Values estimated by a neural network for materials that may not exist (not first-principles results)

## LuZnAsO [R-3m]
ML-GW (G0W0@r2SCAN) results
predicted band gap: 1.59 eV

## GdAlIrO6 [C2/c]
ML-HSE06 results
predicted band gap: 1.82 eV

## Tl$_{9}$(CO)$_{2}$Cl$_{7}$ [P31m, trigonal]
ML-HSE06 results
predicted band gap: 2.79 eV

## Ca$_{2}$YBiO$_{6}$ [P2$_{1}$/c, monoclinic]
ML-HSE06 results
predicted band gap: 3.86 eV

## NaDy$_{3}$Ag$_{2}$F$_{12}$ [P4/mmm, tetragonal]
ML-G0W0 with spin-orbit coupling results
remark: 4f levels left out
predicted band gap: 6.55 eV

## YAgCdF$_{6}$ [P-6, hexagonal]
ML-HSE06 results
predicted band gap: 4.37 eV

## RbBaAs [R-3c]
ML-HSE06 results
predicted band gap: 1.24 eV

## NdCrS$_{3}$ [Pnma, orthorhombic]
ML-HSE06 results
remark: 4f levels left out
predicted band gap: 1.09 eV

## Fe$_{2}$Se$_{3}$S [Pc, monoclinic]
ML-HSE06 results
predicted band gap: 1.76 eV

## NH4(HF)3F [R3c]
ML-HSE06 results
predicted band gap: 9.56 eV

## Cs2SrZnBi2 [P1]
ML-HSE06 results
predicted band gap: 0.84 eV

## Ag$_{2}$HgSnSe$_{3}$Te [Cm, monoclinic]
ML-GW (G0W0@HSE06) results
predicted band gap: 0.47 eV

## Hf$_{3}$Zr$_{3}$Fe$_{20}$O$_{32}$ [R-3m, rhombohedral]
ML-HSE06 results
predicted band gap: 1.83 eV

## Fr2MgNiSb2 [P1]
ML-HSE06 with spin-orbit coupling results
predicted band gap: 0.77 eV

## IrSbAl [P21/c]
ML-HSE06 results
predicted band gap: 0.00 eV

## MgBeCd2S4 [I-42m]
ML-GW (G0W0@r2SCAN) results
predicted band gap: 3.79 eV